Surrogate-model predictions

At the ML-predicted HSE06 level, the Cr interstitial and Cl at an interstitial site side by side in silicon (remark: shallow levels aren't counted) shows a transition level below conduction band (+2/+1) of 0.86 eV.
According to ML-predicted HSE06, P on C's site next to Se on C's site in cubic diamond (C) (remark: shallow levels aren't counted) has a charge transition level (+1/0) below the conduction band minimum of 1.71 eV.
According to ML-HSE06, the first-neighbour pair formed by the S_O substitutional defect and substitutional Sb on the Al site in corundum (Al2O3) (remark: shallow levels aren't counted) has a ε(+2/0) measured down from the conduction band edge of 3.54 eV.